These calculated values have been blurred a little, so none is exact.

Turning to In0.9375Ga0.0625As0.125P0.875/InP, strained to InP (001), the approximate HSE06 + SOC ΔE_v (In0.9375Ga0.0625As0.125P0.875 relative to InP) amounts to about 0.0 eV.
The approximate HSE06 + SOC prediction for the ΔSBH for electrons of sample 16 of the junction between amorphous Ti0.50(Si,Ge)0.50 and the underlying Si0.5Ge0.5 with one B atom in an interstice of the film (site 2, coordination shell of 3 Ti, 2 Ge and 4 Si) is about -0.1 eV.
For a Σ3(112) grain boundary in Cu with C in hole 1 and C in hole 2, the ΔE_seg per defect at the approximate r²SCAN level of theory is -0.1 eV.
When As_N–C_Ga in hexagonal GaN (remark: As_N–C_Ga(+5) may not be converged; As_N–C_Ga can rearrange into a lower defect) is treated with approximate HSE06, the ε(5+/3+) − E_v is about 0.29 eV.
Method: approximate HSE06; property: metastable E_c − ε(0/−); structure: Hf_Ge–P_Ge in hexagonal GeO2 (remark: the host may rearrange around Hf_Ge–P_Ge(-1)); value: about 0.52 eV.
The approximate r²SCAN result for the solute-vacancy binding energy (positive = attractive) of diffusion of the Mg_Ru-V_Ru complex in hcp Ru is 0.3 eV.
For monolayer ZrS2 on PtTe, the ideal work of separation (unrelaxed) at the approximate r²SCAN+rVV10 level of theory is about 0.07 J m-2.
We report the approximate r²SCAN (VASP, relaxed, force limit: 0.01) ΔSBH for electrons for P_Si at the a-Ti0.50(Si,Ge)0.50/Si0.5Ge0.5 contact (sample 11, plane 2, site 2, neighbours: 3 Ge, 1 Si) as -0.7 eV.
Within the approximate HSE06 approximation, the complex binding energy for (Ga_Al–N_O)[0] from Ga_Al[0] + N_O[0] (isolated defects minus complex) for Ga_Al–N_O in sapphire (Al2O3) takes the value about -0.24 eV.
The entry for the O interstitial at the interface between GaAs and the Ge(001) substrate (1.55×10¹⁴ cm⁻²) (remark: a nearly equal site gives another shift) records the approximate HSE06 ΔE_seg (bulk Ge → interface) as about -0.10 eV.
For Al_Zr–N_O in baddeleyite (ZrO2), approximate HSE06 gives the complex binding energy for (Al_Zr–N_O)[2−] from Al_Zr[−] + N_O[−] (isolated defects minus complex) as -0.21 eV.
Result for Cl_C–P_Si in 4H-SiC, approximate r²SCAN level, ε(+/0) − E_v: about 2.76 eV.
We report the approximate HSE06 complex binding energy for neutral pair from neutral constituents (isolated defects minus complex) for B_C–S_C in diamond (C) as about 5.74 eV.
Approximate r²SCAN predicts the three-dimensional migration energy for H hopping between interstitial positions in bixbyite Y2O3 (+1 charge state) to be 1.0 eV.
If approximate r²SCAN is used for Cl_O–Si_Zn in wurtzite ZnO (P63mc, no. 186), the resulting lowest energy found relative to the nearest-neighbour configuration for defects 3.79 Å apart in charge state +3 is about -0.50 eV.
Going by approximate r²SCAN, the segregation energy from bulk Al0.25Ga0.75As for the Al0.25Ga0.75As/GaAs(001) heterojunction with an interfacial N_As defect (0.78×10¹⁴ cm⁻²) should be 0.1 eV.
Approximate r²SCAN+rVV10 with HSE06 band edges electron Schottky barrier for an Ir(111) coating on B2O3(01−11): 4.1 eV.
Note on Al0.75In0.25P/GaAs0.5625P0.3125Sb0.125, strained to GaAs (001): ΔE_c (GaAs0.5625P0.3125Sb0.125 relative to In0.25Al0.75P) with approximate HSE06 + SOC is about 0.33 eV.
